Machine-learning estimates, not calculations

According to ML-predicted HSE06, a complex of substitutional Zn on the C site and Ge occupying one C site at nearest-neighbour separation in 4H-SiC has a fixed-charge binding energy (q = 0) of 0.47 eV.
At the ML-estimated HSE06 level, a B atom occupying an Al site paired with a Zr_Al substitution in α-Al2O3 (space group R-3c) shows a binding energy for E_F pinned at the valence band's top of -0.15 eV.
According to estimated HSE06, Ti at a Ga site beside substitutional Mn on the Ga sublattice in beta-Ga2O3 (space group C2/m) has a binding energy (Fermi level at the conduction band's bottom) of 0.06 eV.